Predictions of a model fitted to DFT for real and hypothetical materials (not calculations):

| Formula | Method | Valence offset (film less substrate) [eV] |
|---|---|---|
| CaMg2As2(0001)/BaSnO3(100) heterointerface | ML-r2SCAN+rVV10 with HSE06 band edges | 2.86 |
| C2221 Y3TaO7(110) on Pm-3m SrZrO3(110) | ML-r2SCAN+rVV10 with HSE06 band edges | 0.11 |